Calculated results with some random noise added

Q: What does approximate HSE06 give for a nearest-neighbor pair of sulfur replacing a nitrogen atom and lithium on the aluminum site in wurtzite AlN?
A: The CBM-referenced depth of ε(0/-1) is 4.04 eV.

Q: What does approximate HSE06 give for La on Hf's site next to Sc on Hf's site in monoclinic HfO2 (remark: the host may rearrange around La_Hf–Sc_Hf(+1); a lower state of La_Hf–Sc_Hf(+1) may be missing; the host may rearrange around La_Hf–Sc_Hf(0))?
A: The depth of the +1/0 level below the CBM is 5.32 eV.

Task: estimate the approximate HSE06 result for C on the O site paired with C on the O site in sapphire (Al2O3) (remark: C_O–C_O(+8) may not be converged; C_O–C_O(+6) may not be converged; the host may rearrange around C_O–C_O(+8); a level of C_O–C_O may be missing).
Answer: +8/+6 level below the conduction band minimum 7.97 eV

Task: estimate the approximate HSE06 result for Se replacing a Si atom paired with an extra, interstitial Cl atom in silicon.
Answer: +1/0 level below the conduction band minimum -0.58 eV